Machine-learning estimates, not calculations

[estimated HSE06] alpha-SnO, La on Sn's site next to Nb on Sn's site: charge-neutral pair binding energy = 0.84 eV
[estimated HSE06] β-Si3N4, Hf on Si's site next to Na on Si's site: binding energy (positive if they attract) (Hf_Si(0) + Na_Si(-1) → Hf_Si–Na_Si(-1)) = 0.7 eV
[ML-predicted HSE06] sapphire (Al2O3), P_O substitution beside Ca on the Al site: stabilization energy of the pair in Ca_Al(-1) + P_O(0) → Ca_Al–P_O(-1) = 0.17 eV
[ML-estimated HSE06] wurtzite AlN [P63mc], Cd_Al-Li_Al complex: fixed-charge binding energy (q = 0) = 0.53 eV
[surrogate HSE06] monoclinic ZrO2, C on Zr's site next to Nb on Zr's site: binding energy evaluated at mid-gap = 0.5 eV
[ML-HSE06] SiGe, ordered as zinc blende (the real alloy is random), Zn on Ge's site next to Zn on Si's site: neutral complex dissociation energy = 0.73 eV
[surrogate HSE06] bixbyite Y2O3, complex of Be on the Y site and an extra, interstitial C atom: complex binding energy for total charge +1 = 3.02 eV
[ML-predicted HSE06] alpha-quartz SiO2, one Ge atom in place of a host Si atom as a nearest neighbour of one Ca atom in place of a host Si atom: binding energy (positive if they attract) (between neutral defects) = 0.44 eV
[estimated HSE06] wurtzite ZnO, one Ag atom in place of a host Zn atom in the first coordination shell of Re at a site normally held by Zn: fixed-charge binding energy (q = 0) = 0.66 eV
[ML-estimated HSE06] wurtzite GaN, Zn substituting for Ga paired with interstitial Mn: energy lowering upon pairing, Zn_Ga(-1) + Mn_i(+2) → Zn_Ga–Mn_i(+1) = 1.6 eV
[surrogate HSE06] 4H-SiC, interstitial K next to interstitial N: binding energy at E_F = the valence band's top = -0.03 eV
[ML-HSE06] bulk 2H-WSe2, P_Se-Te_Se complex: binding energy with the Fermi level at mid-gap = 0.03 eV
[ML-HSE06] HfZrO4 [Pc], 1NN complex of Na substituting for Zr with As at a site normally held by Hf, an ordered alloy: complex binding energy for total charge -4 = 0.01 eV
[ML-estimated HSE06] β-Ga2O3, Be substituting for Ga with a single Nb atom replacing Ga as its nearest neighbour: binding energy with the Fermi level at the host's own trapped hole's level = -0.07 eV
[ML-estimated HSE06] cubic ZnSe, interstitial Mn atom and Mg substituting for Zn on neighbouring sites: charge-conserving binding energy for Mg_Zn(0) + Mn_i(+3) → Mg_Zn–Mn_i(+3) = 0.09 eV
[ML-estimated HSE06] c-Si, substitutional S on the Si sublattice next to interstitial Li: neutral binding energy = 0.78 eV
[ML-predicted HSE06] zinc-blende ZnS, Zr substituting for Zn next to an extra, interstitial F atom: complex binding energy for total charge +1 = 1.25 eV
[ML-estimated HSE06] cubic In2O3, Mg on In's site next to interstitial Ni: binding energy of the +1 complex = 1.41 eV
[ML-HSE06] B3 AlAs, copper interstitial beside an arsenic vacancy: binding energy (positive if they attract) (v_As(-1) + Cu_i(+1) → v_As–Cu_i(0)) = 1.46 eV
[ML-estimated HSE06] C [Fd-3m], single Ni interstitial adjacent to a single Be atom replacing C: defect-pair binding energy for Be_C(-2) + Ni_i(+1) → Be_C–Ni_i(-1) = 3.77 eV
[estimated HSE06] wurtzite BeO, interstitial F atom immediately neighbouring one Re atom in place of a host Be atom: complex binding energy for total charge 0 = 1.56 eV
[estimated HSE06] diamond-cubic Ge [Fd-3m], P_Ge-N_i complex: energy lowering upon pairing, P_Ge(+1) + N_i(0) → P_Ge–N_i(+1) = 0.42 eV
[surrogate HSE06] ZrSiO4 [I41/amd], C_Zr-Y_Zr pair: binding energy of the neutral pair = 1.18 eV
[estimated HSE06] ferroelectric orthorhombic HfO2, Lu_Hf substitutional defect adjacent to the B-on-Hf substitution: reaction energy gain for B_Hf(-2) + Lu_Hf(-1) → B_Hf–Lu_Hf(-3) = -0.08 eV